Machine-learning estimates, not calculations

compound	method	remark	result
W2C(101) with a Hf3Si2(100) overlayer	ML-predicted r2SCAN+rVV10	-	separation work 4.72 J/m2
P63/mmc Re(10-10) on Pm-3m Sc3InN(110)	ML-predicted r2SCAN+rVV10	-	separation work 3.23 J/m2
KBr(100) with a V5Si3(100) overlayer	ML-predicted r2SCAN+rVV10	this method failed a lab check: work of separation	separation work 0.8 J/m2
cubic ZnS(110) with a CdP2(010) overlayer	ML-predicted r2SCAN+rVV10	-	separation work 0.5 J/m2
AgTaF6(001) with a BaS(100) overlayer	ML-predicted r2SCAN+rVV10	-	separation work 0.9 J/m2
BaTe(100) with a HfSi2(010) overlayer	ML-predicted r2SCAN+rVV10	this method failed a lab check: work of separation	separation work 1 J/m2
Mg3Sb2(10-11) with a TiSb2(101) overlayer	ML-predicted r2SCAN+rVV10	this method failed a lab check: work of separation	separation work 0.85 J/m2
Fd-3m Bi2Ru2O7(100) on P4/nmm HfSiS(001)	ML-predicted r2SCAN+rVV10	-	separation work 1.18 J/m2
ScTaO4(010) with a BeSiN2(010) overlayer	ML-predicted r2SCAN+rVV10	-	separation work 2.58 J/m2
MgAu(110) with a Pm(0001) overlayer	ML-predicted r2SCAN+rVV10	-	separation work 2.17 J/m2
cubic ZnS(110) with a CoGa(110) overlayer	ML-predicted r2SCAN+rVV10	this method failed a lab check: work of separation	separation work 0.84 J/m2
RuAl(110) deposited on Ta-ended ε-TaN-type TaN(0001)	ML-predicted r2SCAN+rVV10	this method has passed no lab check, and failed one on pairs that react	ideal work of separation (W_sep) 5.43 J/m2
Nb5N6(10-10) with a HfSiS(001) overlayer	ML-predicted r2SCAN+rVV10	-	separation work 1.86 J/m2
Ta(111) with a Ta4AlC3(0001) overlayer	ML-predicted r2SCAN+rVV10	-	separation work 4.33 J/m2
Fm-3m VN(100) on Pm-3m KMgF3(100)	ML-predicted r2SCAN+rVV10	this method failed a lab check: work of separation	separation work 1.2 J/m2
TbNiSb(110) with a RbTbSe2(10-14) overlayer	ML-predicted r2SCAN+rVV10	-	separation work 0.89 J/m2
SrHBr(001) with a NiSb(10-11) overlayer	ML-predicted r2SCAN+rVV10	this method failed a lab check: work of separation	separation work 0.45 J/m2
Sn(100) deposited on Ta-ended Ta2N(10−11)	ML-predicted r2SCAN+rVV10	this method has passed no lab check, and failed one on pairs that react	ideal work of separation (W_sep) 3.18 J/m2
Ni2B(101) with a β-Co(100) overlayer	ML-predicted r2SCAN+rVV10	-	separation work 4.43 J/m2
NbB(111) with an In(001) overlayer	ML-predicted r2SCAN+rVV10	-	separation work 2.44 J/m2
ScB12(100) with an YRh2(110) overlayer	ML-predicted r2SCAN+rVV10	-	separation work 3.99 J/m2
ZrTe3(001) with a LaNi2(100) overlayer	ML-predicted r2SCAN+rVV10	-	separation work 1.84 J/m2
trigonal GeO2(01-11) with a trigonal SiO2(01-11) overlayer	ML-predicted r2SCAN+rVV10	-	separation work 2.82 J/m2
InBi(102) with a Hf(10-10) overlayer	ML-predicted r2SCAN+rVV10	-	separation work 2.25 J/m2